Predictions of a model fitted to DFT for known or invented materials

| Compound | Space group | System | Theory | E_vac − E_VBM [eV] |
|---|---|---|---|---|
| Rb2TaO8P2 | #19 | (011) surface, from the bulk band edges | ML-HSE06 | 4.5 |
| zeolite ABW-type LiZnAsO4·H2O | - | (100) surface, from the bulk band edges | ML-r²SCAN | 7.5 |